Machine-learning estimates, not calculations

## α-Al2O3, In at a site normally held by Al and the F_O substitutional defect side by side
ML-HSE06 results
binding energy with the Fermi level at the valence band's top: -0.07 eV

## 4H-SiC, Co at an interstitial site next to Ge substituting for C
surrogate HSE06 results
pair binding energy (Ge_C(0) + Co_i(+2) → Ge_C–Co_i(+2)): 0.34 eV